Values estimated by a neural network for real and hypothetical materials (not first-principles results)

Q: What does ML-r²SCANh give for BaSe3 (Cmm2)?
A: The static dielectric constant is 12.6.

Q: What does ML-DFT (r2SCAN) give for ordered BaPd3Sb0.5P0.5 (R-3m)?
A: The ΔH_f is -0.75 eV atom⁻¹.

Task: estimate the ML-r²SCAN with HSE06 band edges result for indium incorporated on the sodium sublattice in Na2Mo2O7 (C2/m) (in the growth that favours it most) (remark: further charges may be stable).
Answer: formation energy (E_F = E_g/2) -0.38 eV

Task: estimate the ML-hybrid DFT (HSE06) result for hafnium incorporated on the tantalum sublattice in LiTaF6 (R-3) (remark: further charges may be stable).
Answer: acceptor ionization energy (0/−1) 2.26 eV